These calculated values have been blurred a little, so none is exact

## HfZrO4 in Pc, V_Hf vacancy paired with a missing oxygen atom, an ordered alloy
approximate HSE06 results
remark: the host may rearrange around v_Hf–v_O(0); v_Hf can rearrange into a lower defect
binding energy for v_Hf(-2) + v_O(+2) → v_Hf–v_O(0): 1.91 eV